BaBePoO (P6<sub>3</sub>mc) by ML-r2SCAN + SOC => valence-band spin splitting 0.00 meV
InAl<sub>2</sub>N<sub>3</sub> (P4<sub>2</sub>/mnm) by ML-r²SCAN => V/N 12.2 Å3/atom